Neural-network predictions.

With ML-r2SCAN on a learned potential's paths, we obtain for W vacancy hopping in WRu$_{3}$Si$_{2}$ (space group No. 164) (path: the easiest) a migration barrier E$_{m}$ of 2.75 eV.

With ML-r2SCAN+rVV10 with HSE06 band edges, we obtain for YNi$_{2}$ (110) (Fd$\bar{3}$m) deposited on BN (0001) (P6$_{3}$/mmc) (remark: this method failed a lab check) a Φ$_{Bn}$ of 1.73 eV.

With ML-r²SCAN, we obtain for non-crystalline Y$_{0.54}$W$_{0.36}$Si$_{0.1}$O$_{2.09}$ (remark: a learned potential made the glass) a static relative permittivity of 14.1.

Calculations on non-crystalline N$_{24}$Ta$_{26}$W$_{50}$ with ML-r²SCAN (remark: a learned potential made the glass) yield a formation energy per atom of -0.06 eV atom⁻¹.

Calculations on non-crystalline Ti$_{0.54}$B$_{0.17}$La$_{0.17}$Ge$_{0.12}$O$_{1.83}$ with ML-r2SCAN with HSE06's shift (remark: a learned potential made the glass; this method failed a lab check) yield an estimated Tauc band gap of 4.27 eV.

Calculations on Zn$_{0.4375}$Cd$_{0.125}$Mg$_{0.4375}$S$_{0.6875}$Te$_{0.3125}$/Cd$_{0.6875}$Mg$_{0.3125}$S$_{0.75}$Te$_{0.25}$ (substrate: InP(110)) with ML-HSE06+SOC (remark: this method failed a lab check) yield a valence band lineup (Zn$_{0.4375}$Cd$_{0.125}$Mg$_{0.4375}$S$_{0.6875}$Te$_{0.3125}$ measured from Cd$_{0.6875}$Mg$_{0.3125}$S$_{0.75}$Te$_{0.25}$) of 0.10 eV.

Calculations on a (10$\bar{1}$0) slab of ScAu$_{3}$Zn$_{2}$ (space group No. 164) with ML-RPBE yield a RPBE adsorption energy of N of 0.06 eV.

With ML-r²SCAN, we obtain for Li$_{2}$Al$_{2}$GeC (space group No. 216) a static ε$_{r}$ of 20.7.